BaHfN2 [R-3m], N_{i} defect, in the growth that favours it most by ML-r2SCAN with HSE06 band edges (remark: further charges may be stable) => formation energy with Fermi level in mid gap 2.7 eV
GeS2 [P21/c], Sb on Ge's site by an ML model of the study of a defect (r2SCAN+rVV10, against HSE06's band edges) (remark: further charges may be stable) => defect's formation energy in mid-gap, under the growth that favours it 1.2 eV